Approximate values from a learned model for known or invented materials (not simulated directly):

According to ML-r2SCAN with HSE06 band edges, Br substituting for S in F1 Hf1 K1 S2 (P2_1/m) (remark: further charges may be stable) has a transition level above valence band (+1/0) of 2.67 eV. At the ML-r2SCAN with HSE06 band edges level, Sb substituting for Sn in HfNiSn (hafnium nickel tin) (F-43m) (remark: further charges may be stable) shows a transition level above valence band (+1/0) of 0.47 eV. According to ML-DFT-HSE06, I substituting for S in Cu1 S2 Sc1 (P3m1) (remark: further charges may be stable) has a transition level above valence band (+1/0) of 1.85 eV. According to ML-DFT-HSE06, interstitial Tl in TlZn3Sb2As5 (C2) (remark: further charges may be stable) has a transition level above valence band (+1/0) of 0.60 eV. At the ML-DFT-HSE06 level, Sb on Se's site in ThOSe (P4/nmm) (remark: further charges may be stable) shows a transition level above valence band (+1/0) of 0.44 eV. According to ML-r2SCAN+rVV10 with HSE06 band edges, interstitial H in Ag2HgSnTe3S (Cm) (remark: further charges may be stable) has a transition level above valence band (+1/0) of 0.49 eV. According to ML-DFT-HSE06, F on Te's site in BaTe (Fm-3m) (remark: further charges may be stable) has a transition level above valence band (+1/0) of 2.28 eV. According to ML-r2SCAN+rVV10 with HSE06 band edges, I substituting for O in Cl1 H3 O4 (Amm2) (remark: further charges may be stable) has a transition level above valence band (+1/0) of 2.42 eV.